Machine-learning estimates, not calculations

β-Ga2O3, one O atom in an interstitial position adjacent to Be occupying one Ga site by ML-HSE06 → complex binding energy for total charge +2 1.12 eV
bixbyite In2O3, W on interstitial sites carrying total charge +1 by ML-estimated r2SCAN → energy barrier for diffusion (excluding formation) 1.45 eV